Machine-learning estimates, not calculations

* GaP, vacancy-In pair (Va$_{\mathrm{P}}$–In$_{\mathrm{Ga}}$): ML-estimated HSE pairing energy (neutral defects, > 0 is attractive) 0.77 eV
* 4H-SiC, Cl-Br pair (Cl$_{\mathrm{C}}$–Br$_{\mathrm{C}}$): ML-predicted HSE pairing energy (Br$_{\mathrm{C}}$′ + Cl$_{\mathrm{C}}$′ -> (Br$_{\mathrm{C}}$-Cl$_{\mathrm{C}}$)′′, > 0 is attractive) 0.49 eV
* InP, Zr-Sn pair (Zr$_{\mathrm{In}}$–Sn$_{\mathrm{In}}$): ML-HSE pairing energy (neutral defects, > 0 is attractive) -0.28 eV
* Ge, Li-P pair (Li$_{\mathrm{i}}$–P$_{\mathrm{Ge}}$): surrogate HSE pairing energy (Fermi level at the valence band maximum, > 0 is attractive) -0.38 eV
* GaN, F-As pair (F$_{\mathrm{N}}$–As$_{\mathrm{N}}$): ML-predicted HSE pairing energy (As$_{\mathrm{N}}^{×}$ + F$_{\mathrm{N}}^{×}$ -> (As$_{\mathrm{N}}$-F$_{\mathrm{N}}$)$^{×}$, > 0 is attractive) 0.84 eV
* α-Al$_2$O$_3$, Cl-Nb pair (Cl$_{\mathrm{i}}$–Nb$_{\mathrm{Al}}$): ML-estimated HSE pairing energy (Nb$_{\mathrm{Al}}$′ + Cl$_{\mathrm{i}}$′ -> (Nb$_{\mathrm{Al}}$-Cl$_{\mathrm{i}}$)′′, > 0 is attractive) 0.76 eV
* zinc blende SiGe (F$\bar{4}$3m, cubic), Li-Sb pair (Li$_{\mathrm{i}}$–Sb$_{\mathrm{Si}}$), ordered alloy: ML-estimated HSE pairing energy (neutral defects, > 0 is attractive) 0.11 eV
* 2H-WSe$_2$ (P6$_3$/mmc, hexagonal), Li-Cl pair (Li$_{\mathrm{W}}$–Cl$_{\mathrm{Se}}$): surrogate HSE pairing energy (Cl$_{\mathrm{Se}}^{•}$ + Li$_{\mathrm{W}}$′ -> (Cl$_{\mathrm{Se}}$-Li$_{\mathrm{W}}$)$^{×}$, > 0 is attractive) 1.69 eV